Estimates for ideal, clean interfaces

crystal; functional; remark; work of separation [J/m²]
P21/m ZrS3 (001) with a Pm-3n Nb3Te (110) overlayer; ML-estimated r2SCAN+rVV10; this method failed a lab check: work of separation; 3.57
P6/mmm YB2(10-11) on Pm-3m Ni3Si(100); ML-estimated r2SCAN+rVV10; -; 4.15